Surrogate-model predictions

{"compound": "polar orthorhombic HfO2", "space_group": "Pca21", "system": "Li_Hf-Se_O pair", "method": "surrogate HSE06", "pair binding energy at total charge -1 [eV]": 2.95}